Formula	Symmetry	Case	Method	Remark	Formation energy in the -1 charge state with the Fermi level at the valence band maximum [eV]
cadmium selenide (CdSe)	F4̄3m	Li_Cd, in the growth that favours it most	ML-r2SCAN with HSE06 band edges	further charges may be stable	1.13